tetragonal BaMgSbF [No. 129]
functional: ML-HSE06
electronic dielectric constant: 6.29

Sn2SiSe4 [Cm], at 300 K
functional: ML-r2SCAN+rVV10
lattice thermal conductivity κ$_{pure}$ of isotopically pure material: 0.79 W/(m·K)

Ge/In0.6875Ga0.3125P on AlAs(001)
functional: ML-HSE06 + spin-orbit coupling
remark: this method failed a lab check
CBM of In$_{0.6875}$Ga$_{0.3125}$P relative to Ge: 0.04 eV

cubic KAg$_3$TiSe$_4$ [No. 215]
functional: ML-r2SCAN+rVV10
K$_0$: 29.8 GPa

orthorhombic NaLiZnP$_2$O$_7$(100) surface [No. 20], from the bulk band edges
functional: ML-HSE06
E$_{vac}$ − E$_{VBM}$: 8.44 eV

rhombohedral Mg$_3$As$_2$(11$\bar{2}$0) surface [No. 167], from the bulk band edges
functional: ML-HSE06
E$_{vac}$ − E$_{VBM}$: 4.76 eV

monoclinic Sc$_6$Pt$_2$C(10$\bar{3}$) surface [No. 14]
functional: ML-r2SCAN
E$_{vac}$ − E$_F$: 3.35 eV

AgMg(110) on Ga2O3(100) (β-gallia structure)
functional: ML-r2SCAN+rVV10 with HSE06 band edges
n-type barrier height: 0.12 eV

amorphous C45B25Si30 at 2.004 g/cm³
functional: ML-r2SCAN+rVV10
remark: a learned potential made the glass
elastic modulus (E): 156 GPa

trigonal ZrOS(0001) surface [No. 156]
functional: ML-RPBE
ΔE_CO* (RPBE): -0.15 eV

monoclinic Ba$_4$La$_3$Ca [No. 12]
functional: ML-r2SCAN
Drude plasma energy ħΩ_p: 1.50 eV

monoclinic hafnium trisulfide (001)/tetragonal zinc diphosphide (001) heterojunction
functional: ML-r2SCAN+rVV10 with HSE06 band edges
VBM of HfS$_3$ relative to ZnP$_2$: -1.09 eV